Neural-network predictions for real and hypothetical materials (not simulated directly)

We ran ML-r2SCAN meta-GGA on LaY2S3 (space group P-3m1, #164) and found that its room-temperature resistivity is 29 μΩ cm.
We ran ML-r2SCAN meta-GGA on Y2InSiAu2 (space group Pnn2) and found that its room-temperature resistivity is 42 μΩ cm.
When Sc2NbC3 (space group P-3m1, #164) is calculated with ML-PBEsol + spin-orbit coupling, the room-temperature resistivity is 20 μΩ cm.
When YMgIn (space group P-62m, #189) is calculated with ML-r2SCAN meta-GGA, the room-temperature resistivity is 35 μΩ cm.
When La12Sc4Ti3Sb2Te15 (space group R-3, #148) is calculated with ML-r2SCAN meta-GGA, the room-temperature resistivity is 118 μΩ cm.
When CrZn12 (space group P21212) is calculated with ML-DFT (PBEsol), the room-temperature resistivity is 22 μΩ cm.
We ran ML-r2SCAN meta-GGA on Dy2SnN (space group P6_3/mmc, #194) and found that its room-temperature resistivity is 25 μΩ cm.
When Sc5Ru4Ge (space group P4/mmm, #123) is calculated with ML-r2SCAN meta-GGA, the room-temperature resistivity is 10 μΩ cm.
When BaPd4F12 (space group Im-3m, #229) is calculated with ML-r2SCAN meta-GGA, the room-temperature resistivity is 25 μΩ cm.
We ran ML-DFT (PBEsol) on Sr2Rh2Sn (space group Immm, #71) and found that its room-temperature resistivity is 33 μΩ cm.
When Zr5PdZn4 (space group P4/mmm, #123) is calculated with ML-r2SCAN meta-GGA, the room-temperature resistivity is 62 μΩ cm.
When ZnSn2 (space group Pnma, #62) is calculated with ML-r2SCAN meta-GGA, the room-temperature resistivity is 21 μΩ cm.